Estimates from a network trained on simulations for known or invented materials (not first-principles results).

crystal & theory & remark & hole barrier from the first layer into the second [eV] \\
\hline
interface of In$_{0.5625}$Ga$_{0.4375}$As$_{0.5625}$P$_{0.4375}$ with MgTe$_{0.125}$Se$_{0.875}$ (substrate: In$_{0.5}$Al$_{0.5}$As(001)) & ML-HSE06+SOC & this method failed a lab check & 1.20 \\
Si0.03125Ge0.96875/GaAs0.75Sb0.25 on InP(001) & ML-HSE06+SOC & this method failed a lab check & 0.36 \\
interface of In$_{0.3125}$Ga$_{0.6875}$As$_{0.0625}$Sb$_{0.9375}$ with AlSb$_{0.6875}$P$_{0.3125}$ (substrate: In$_{0.125}$Al$_{0.875}$Sb(001)) & ML-HSE06+SOC & this method failed a lab check & 0.44 \\
interface of Al$_{0.75}$Ga$_{0.25}$As$_{0.3125}$P$_{0.5625}$Sb$_{0.125}$ with Ge$_{0.78125}$Si$_{0.21875}$ (substrate: ZnSe(001)) & ML-HSE06+SOC & this method failed a lab check & -0.86 \\
interface of Ge with Hg$_{0.1875}$Cd$_{0.6875}$Mg$_{0.125}$S$_{0.875}$Se$_{0.125}$ (substrate: ZnS$_{0.4}$Te$_{0.6}$(110)) & ML-HSE06+SOC & this method failed a lab check & 1.76 \\
interface of Al$_{0.1875}$In$_{0.8125}$As with Al$_{0.125}$In$_{0.875}$Sb (substrate: AlSb(001)) & ML-HSE06+SOC & this method failed a lab check & -0.75 \\
AlAs/In0.1875Al0.8125As0.1875P0.8125 on GaAs(110) & ML-HSE06+SOC & this method failed a lab check & 0.23 \\
interface of Cd$_{0.6875}$Zn$_{0.3125}$Se with GaSb$_{0.4375}$As$_{0.5625}$ (substrate: InP(001)) & ML-HSE06+SOC & this method failed a lab check & -1.17 \\
interface of In$_{0.0625}$Al$_{0.125}$Ga$_{0.8125}$N with Ga$_{0.6875}$Al$_{0.3125}$N (substrate: GaN(0001)) & ML-HSE06+SOC & this method failed a lab check & 0.21 \\
interface of Al$_{0.9375}$Ga$_{0.0625}$As$_{0.3125}$P$_{0.25}$Sb$_{0.4375}$ with Ga$_{0.375}$In$_{0.625}$P (substrate: GaAs(001)) & ML-HSE06+SOC & this method failed a lab check & 0.55 \\
interface of Al$_{0.5}$In$_{0.5}$As with In$_{0.1875}$Al$_{0.625}$Ga$_{0.1875}$As$_{0.375}$Sb$_{0.625}$ (substrate: InP(001)) & ML-HSE06+SOC & this method failed a lab check & -0.64 \\
interface of In$_{0.4375}$Ga$_{0.5625}$As$_{0.9375}$P$_{0.0625}$ with InP$_{0.625}$As$_{0.375}$ (substrate: InP(001)) & ML-HSE06+SOC & this method failed a lab check & 0.20 \\